Formula; Method; Remark; Schottky barrier to the conduction band [eV]
SrSi on AlGaN2(000-1); ML-r2SCAN with HSE06 band edges; this method failed a lab check; 2.26